Estimated by a model fitted to DFT

## monoclinic HfO2 [P21/c], Ni on Hf's site next to interstitial O
surrogate DFT-HSE06 results
remark: shallow levels aren't counted
(+/0) CTL above the VBM: 1.05 eV